Approximate values from a learned model for materials that may not exist:

[ML-r²SCAN+rVV10] melt-quenched amorphous hafnium lutetium oxynitride (Lu/(Hf+Lu) = 0.23, N/(N+O) = 0.38) (remark: a learned potential made the glass): modulus of elasticity in tension = 152 GPa
[ML-DFT (r2SCAN)] melt-quenched amorphous Ni0.62W0.28N0.1 (remark: a learned potential made the glass; the modulus is about 15% above a fully relaxed glass's): modulus of elasticity in tension = 161 GPa
[ML-r²SCAN+rVV10] amorphous Si86Mg14 oxide (remark: a learned potential made the glass): modulus of elasticity in tension = 71 GPa
[ML-r²SCAN+rVV10] melt-quenched amorphous Ge0.1Se0.38S0.52 (remark: a learned potential made the glass): modulus of elasticity in tension = 10.8 GPa
[ML-r²SCAN+rVV10] melt-quenched amorphous Al0.42Mg0.26Zr0.24Hf0.08O1.53 (remark: a learned potential made the glass): modulus of elasticity in tension = 139 GPa
[ML-r²SCAN+rVV10] melt-quenched amorphous B-H-Si-C (16 at.% H, 16 at.% Si and 6 at.% C, balance B, ρ = 2.153 g/cm³) (remark: a learned potential made the glass): modulus of elasticity in tension = 186 GPa
[ML-r²SCAN+rVV10] melt-quenched amorphous hafnium aluminum lanthanum oxynitride (Al/(Hf+Al+La) = 0.36, La/(Hf+Al+La) = 0.25, N/(N+O) = 0.23) (remark: a learned potential made the glass): modulus of elasticity in tension = 123 GPa
[ML-r²SCAN+rVV10] amorphous S58N42 at 2.796 g/cm³ (remark: a learned potential made the glass): modulus of elasticity in tension = 89 GPa
[ML-r²SCAN+rVV10] amorphous B32C29N30H9 at 2.895 g/cm³ (remark: a learned potential made the glass): modulus of elasticity in tension = 471 GPa
[ML-DFT (r2SCAN)] a-Co0.75B0.16P0.09 (remark: a learned potential made the glass; the modulus is about 15% above a fully relaxed glass's): modulus of elasticity in tension = 174 GPa
[ML-r²SCAN+rVV10] melt-quenched amorphous Ge0.34Sb0.36Te0.2S0.1 (remark: a learned potential made the glass): modulus of elasticity in tension = 34.1 GPa
[ML-DFT (r2SCAN)] amorphous Ni78Cu8Ca11Ti3 (remark: a learned potential made the glass; the modulus is about 15% above a fully relaxed glass's): modulus of elasticity in tension = 95 GPa
[ML-r²SCAN+rVV10] melt-quenched amorphous barium silicon oxynitride (Si/(Ba+Si) = 0.42, N/(N+O) = 0.2) (remark: a learned potential made the glass): modulus of elasticity in tension = 56 GPa
[ML-r²SCAN+rVV10] melt-quenched amorphous Si0.58Ge0.32W0.1O2.1 (remark: a learned potential made the glass): modulus of elasticity in tension = 54 GPa
[ML-DFT (r2SCAN)] a-W0.54Zr0.31Ta0.15 (remark: a learned potential made the glass; the modulus is about 15% above a fully relaxed glass's): modulus of elasticity in tension = 130 GPa
[ML-r²SCAN+rVV10] melt-quenched amorphous Zr0.32Ge0.29Te0.39 (remark: a learned potential made the glass): modulus of elasticity in tension = 46.3 GPa
[ML-r²SCAN+rVV10] amorphous Zr71In14Ge15 oxide (remark: a learned potential made the glass): modulus of elasticity in tension = 125 GPa
[ML-r²SCAN+rVV10] melt-quenched amorphous Ge0.48As0.18Se0.34 (remark: a learned potential made the glass): modulus of elasticity in tension = 38.2 GPa
[ML-r²SCAN+rVV10] melt-quenched amorphous W0.78La0.13Al0.09O2.67 (remark: a learned potential made the glass): modulus of elasticity in tension = 38.7 GPa
[ML-r²SCAN+rVV10] melt-quenched amorphous Ge0.28Te0.21S0.51 (remark: a learned potential made the glass): modulus of elasticity in tension = 16.4 GPa
[ML-r²SCAN+rVV10] melt-quenched amorphous As0.09Te0.45Se0.46 (remark: a learned potential made the glass): modulus of elasticity in tension = 16.4 GPa
[ML-r²SCAN+rVV10] amorphous Hf64Cu36 oxynitride with 20% N (remark: a learned potential made the glass): modulus of elasticity in tension = 132 GPa
[ML-r²SCAN+rVV10] melt-quenched amorphous Ta0.25Ge0.24Sb0.31Se0.2 (remark: a learned potential made the glass): modulus of elasticity in tension = 57 GPa
[ML-r²SCAN+rVV10] melt-quenched amorphous yttrium magnesium boron oxynitride (Mg/(Y+Mg+B) = 0.27, B/(Y+Mg+B) = 0.04, N/(N+O) = 0.27) (remark: a learned potential made the glass): modulus of elasticity in tension = 108 GPa
[ML-DFT (r2SCAN)] a-Ti0.57Ca0.28W0.03Si0.12 (remark: a learned potential made the glass; the modulus is about 15% above a fully relaxed glass's): modulus of elasticity in tension = 53 GPa
[ML-r²SCAN+rVV10] melt-quenched amorphous silicon aluminum oxynitride (Al/(Si+Al) = 0.18, N/(N+O) = 0.1) (remark: a learned potential made the glass): modulus of elasticity in tension = 89 GPa
[ML-r²SCAN+rVV10] melt-quenched amorphous La0.72Ga0.28O1.5 (remark: a learned potential made the glass): modulus of elasticity in tension = 81 GPa
[ML-r²SCAN+rVV10] amorphous Se54Nb32Al14 oxynitride with 50% N (remark: a learned potential made the glass): modulus of elasticity in tension = 71 GPa
[ML-r²SCAN+rVV10] amorphous W64Ti20Hf16 oxide (remark: a learned potential made the glass): modulus of elasticity in tension = 49.9 GPa
[ML-DFT (r2SCAN)] a-Co0.64W0.06B0.23C0.07 (remark: a learned potential made the glass; the modulus is about 15% above a fully relaxed glass's): modulus of elasticity in tension = 203 GPa
[ML-DFT (r2SCAN)] a-Fe0.53Co0.24Mo0.05B0.18 (remark: a learned potential made the glass; the modulus is about 15% above a fully relaxed glass's): modulus of elasticity in tension = 174 GPa
[ML-r²SCAN+rVV10] amorphous Zn51Ge43Al6 oxide (remark: a learned potential made the glass): modulus of elasticity in tension = 82 GPa